Surrogate-model predictions

Q: What does ML-r²SCAN+rVV10 give for trigonal TiSe$_{2}$(0001) deposited on tetragonal Hf$_{3}$Ge$_{2}$(100)?
A: The work of interfacial separation is 1.84 J/m2.

Task: estimate the ML-r²SCAN+rVV10 result for hexagonal Hf(0001) deposited on hexagonal Hf$_{5}$Al$_{3}$N(10$\bar{1}$0).
Answer: work of interfacial separation 3.57 J/m2